ML-r2SCAN with HSE06's shift predicts that amorphous In53Fe22Ge19Si6 oxide (remark: a learned potential made the glass; this method failed a lab check) has an estimated Tauc gap energy E_T of 2.95 eV.

ML-r2SCAN with HSE06's shift predicts that amorphous Al85La15 oxynitride with 24% N (remark: a learned potential made the glass; this method failed a lab check) has an estimated Tauc gap energy E_T of 4.87 eV.

ML-r2SCAN with HSE06's shift predicts that LaSiON glass (22.6 at.% La, 18.5 at.% Si, 34.7 at.% O and 24.1 at.% N) (remark: a learned potential made the glass; this method failed a lab check) has an estimated Tauc gap energy E_T of 3.84 eV.

ML-r2SCAN with HSE06's shift predicts that Te-S-Ge-Sb glass (34 at.% S, 19 at.% Ge and 4 at.% Sb, balance Te) (remark: a learned potential made the glass; this method failed a lab check) has an estimated Tauc gap energy E_T of 0.91 eV.

ML-r2SCAN with HSE06's shift gives amorphous Sb50Ge4Se46 (remark: a learned potential made the glass; this method failed a lab check) an estimated Tauc gap energy E_T of 0.75 eV.

ML-r2SCAN with HSE06's shift gives amorphous Co64Ti20W9Bi7 oxide (remark: a learned potential made the glass; this method failed a lab check) an estimated Tauc gap energy E_T of 3.82 eV.

ML-r2SCAN with HSE06's shift predicts that amorphous N80Zr20 oxide (remark: a learned potential made the glass; this method failed a lab check) has an estimated Tauc gap energy E_T of 4.38 eV.

ML-r2SCAN with HSE06's shift predicts that Ge-Se-In glass (30 at.% Se and 21 at.% In, balance Ge) (remark: a learned potential made the glass; this method failed a lab check) has an estimated Tauc gap energy E_T of 0.38 eV.

ML-r2SCAN with HSE06's shift gives amorphous As33P44Te23 (remark: a learned potential made the glass; this method failed a lab check) an estimated Tauc gap energy E_T of 0.64 eV.

ML-r2SCAN with HSE06's shift predicts that amorphous Si62Ca29Sr9 oxide (remark: a learned potential made the glass; this method failed a lab check) has an estimated Tauc gap energy E_T of 6.43 eV.

ML-r2SCAN with HSE06's shift predicts that titanium aluminum indium oxide glass (Al/(Ti+Al+In) = 0.42, In/(Ti+Al+In) = 0.12) (remark: a learned potential made the glass; this method failed a lab check) has an estimated Tauc gap energy E_T of 4.20 eV.

ML-r2SCAN with HSE06's shift predicts that SiAlON glass (21.6 at.% Si, 16.9 at.% Al, 47.3 at.% O and 14.1 at.% N) (remark: a learned potential made the glass; this method failed a lab check) has an estimated Tauc gap energy E_T of 5.63 eV.

ML-r2SCAN with HSE06's shift gives amorphous Y39Te35Se26 (remark: a learned potential made the glass; this method failed a lab check) an estimated Tauc gap energy E_T of 1.89 eV.

ML-r2SCAN with HSE06's shift gives Ge-As-Se glass (35 at.% As and 25 at.% Se, balance Ge) (remark: a learned potential made the glass; this method failed a lab check) an estimated Tauc gap energy E_T of 0.62 eV.

ML-r2SCAN with HSE06's shift gives hafnium tantalum bismuth yttrium oxide glass (Ta/(Hf+Ta+Bi+Y) = 0.16, Bi/(Hf+Ta+Bi+Y) = 0.11, Y/(Hf+Ta+Bi+Y) = 0.1) (remark: a learned potential made the glass; this method failed a lab check) an estimated Tauc gap energy E_T of 4.56 eV.

ML-r2SCAN with HSE06's shift gives SiBaON glass (24.6 at.% Si, 16.4 at.% Ba, 46.1 at.% O and 13 at.% N) (remark: a learned potential made the glass; this method failed a lab check) an estimated Tauc gap energy E_T of 4.81 eV.

ML-r2SCAN with HSE06's shift predicts that titanium tantalum aluminum oxide glass (Ta/(Ti+Ta+Al) = 0.31, Al/(Ti+Ta+Al) = 0.26) (remark: a learned potential made the glass; this method failed a lab check) has an estimated Tauc gap energy E_T of 4.26 eV.

ML-r2SCAN with HSE06's shift predicts that silicon tantalum aluminum oxide glass (Ta/(Si+Ta+Al) = 0.4, Al/(Si+Ta+Al) = 0.07) (remark: a learned potential made the glass; this method failed a lab check) has an estimated Tauc gap energy E_T of 5.12 eV.

ML-r2SCAN with HSE06's shift gives Al-Bi-O glass (cation ratio Al:Bi = 79:21) (remark: a learned potential made the glass; this method failed a lab check) an estimated Tauc gap energy E_T of 4.23 eV.

ML-r2SCAN with HSE06's shift predicts that aluminum hafnium strontium oxide glass (Al0.83Hf0.14Sr0.03O1.555) (remark: a learned potential made the glass; this method failed a lab check) has an estimated Tauc gap energy E_T of 5.91 eV.

ML-r2SCAN with HSE06's shift gives gallium silicon germanium oxide glass (Si/(Ga+Si+Ge) = 0.32, Ge/(Ga+Si+Ge) = 0.32) (remark: a learned potential made the glass; this method failed a lab check) an estimated Tauc gap energy E_T of 4.47 eV.

ML-r2SCAN with HSE06's shift gives Te-As-S-Ge glass (8 at.% As, 7 at.% S and 6 at.% Ge, balance Te) (remark: a learned potential made the glass; this method failed a lab check) an estimated Tauc gap energy E_T of 0.58 eV.

ML-r2SCAN with HSE06's shift predicts that SiAlYBON glass (20.1 at.% Si, 8.8 at.% Al, 5.5 at.% Y, 2.2 at.% B, 60.2 at.% O and 3.2 at.% N) (remark: a learned potential made the glass; this method failed a lab check) has an estimated Tauc gap energy E_T of 6.15 eV.

ML-r2SCAN with HSE06's shift gives amorphous Si55K42B3 oxynitride with 12% N (remark: a learned potential made the glass; this method failed a lab check) an estimated Tauc gap energy E_T of 5.32 eV.

ML-r2SCAN with HSE06's shift predicts that zinc hafnium germanium oxide glass (Hf/(Zn+Hf+Ge) = 0.23, Ge/(Zn+Hf+Ge) = 0.22) (remark: a learned potential made the glass; this method failed a lab check) has an estimated Tauc gap energy E_T of 3.71 eV.

ML-r2SCAN with HSE06's shift gives amorphous Si79Nb21 oxide (remark: a learned potential made the glass; this method failed a lab check) an estimated Tauc gap energy E_T of 5.00 eV.

ML-r2SCAN with HSE06's shift gives amorphous As16Ge33Te51 (remark: a learned potential made the glass; this method failed a lab check) an estimated Tauc gap energy E_T of 0.51 eV.

ML-r2SCAN with HSE06's shift gives Te-Ge-Se glass (33 at.% Ge and 31 at.% Se, balance Te) (remark: a learned potential made the glass; this method failed a lab check) an estimated Tauc gap energy E_T of 0.80 eV.

ML-r2SCAN with HSE06's shift predicts that lanthanum silicon indium oxide glass (Si/(La+Si+In) = 0.27, In/(La+Si+In) = 0.21) (remark: a learned potential made the glass; this method failed a lab check) has an estimated Tauc gap energy E_T of 4.76 eV.

ML-r2SCAN with HSE06's shift predicts that silicon boron potassium oxide glass (B/(Si+B+K) = 0.18, K/(Si+B+K) = 0.12) (remark: a learned potential made the glass; this method failed a lab check) has an estimated Tauc gap energy E_T of 7.31 eV.

ML-r2SCAN with HSE06's shift gives amorphous Ta24Si19S29Te28 (remark: a learned potential made the glass; this method failed a lab check) an estimated Tauc gap energy E_T of 1.49 eV.

ML-r2SCAN with HSE06's shift predicts that SiBSrON glass (26.6 at.% Si, 8.2 at.% B, 8.2 at.% Sr, 24 at.% O and 33.1 at.% N) (remark: a learned potential made the glass; this method failed a lab check) has an estimated Tauc gap energy E_T of 4.78 eV.